Estimates, from a fitted model

# ML-estimated electron affinity [electron volts]; ML-estimated thermal conductivity k [W/(m K)]; ML-estimated Young's modulus [GPa]
Na2Ga2GeTe6: 4.18 0.79 23
Cu3O: 3.97 2.6 90
C3Ca2Cl7H18N9: 1.71 1.1 19
Zn0.96Sn1.04N2: 4.77 32 180
Zn1.67Sn0.33N2: 3.89 11 190
SnO5CI3N2: 4.35 1.3 18
RbNa2As: 1.64 1.1 27
Eu0.4Co0.6O0.96: 2.91 3.6 140
BaSiAg2Se4: 3.81 0.47 41
Sn10Bi6Te19: 4.26 0.64 48